Machine-learning estimates, not calculations

compound  space group  system  theory  kinetic barrier to long-range diffusion [eV]
SiC  F-43m  Ti migration by the vacancy mechanism, 3C, on C's site, paired with a vacancy of C, charge -4  estimated HSE06  4.36